Surrogate-model predictions

γ′-Cu3Al(100) on top of perovskite Ti3AlC(111) was studied in estimated r2SCAN+rVV10, where its W_sep equals 3.57 J m⁻².
Within estimated r2SCAN+rVV10, cubic barium telluride (100) on top of hexagonal tungsten diselenide (0001) is found to have a W_sep of 0.31 J m⁻².
Within estimated r2SCAN+rVV10, C15 YRh2(110) on top of rhombohedral bismuth(01-12) is found to have a W_sep of 2.45 J m⁻².
Within estimated r2SCAN+rVV10, TiAl(101) on InTaO4(−111) (wolframite structure) (remark: this method failed a lab check: a work of adhesion's change between two substrates) is found to have a W_sep of 2.18 J m⁻².